ML-r²SCAN+rVV10 gives non-crystalline Si0.58Al0.42O1.66N0.09 (remark: a learned potential made the glass) a gravimetric density of 2.56 g/cm³.

ML-r²SCAN predicts that HfNbAsC (P-3m1, no. 164) has an estimated VBM–CBM gap of 0.00 eV.

ML-r²SCAN and HSE06 gives Nd2Sn2O7 (Fd-3m, no. 227) a static k value of 16.2.

ML-HSE06 gives AlCdAsH6C3O3 (P-43m, no. 215) a static k value of 4.34.